Mg2CdTe3 (P42/mnm), (110) surface
functional: ML-r2SCAN
ionization potential: 5.99 eV